Calculated results with some random noise added

{"formula": "4H-SiC", "sg": "P63mc", "case": "Si on C's site next to Ti on Si's site", "xc": "approximate HSE06", "ε(0/−) − Ev [eV]": 2.53}
{"formula": "BN", "sg": "F-43m", "case": "Be on B's site next to a vacancy of N", "xc": "approximate HSE06", "ε(+/0) − Ev [eV]": 1.31}
{"formula": "diamond cubic Si", "sg": "Fd-3m", "case": "Au_Si–H_i center", "xc": "approximate HSE06", "ε(0/−) − Ev [eV]": 0.44}
{"formula": "α-quartz SiO2", "sg": "P3221", "case": "N on O's site next to a vacancy of O", "xc": "approximate HSE06", "remark": "N_O–v_O(+1) has rearranged away from the named sites; N_O–v_O(0) has rearranged away from the named sites", "ε(+/0) − Ev [eV]": 3.84}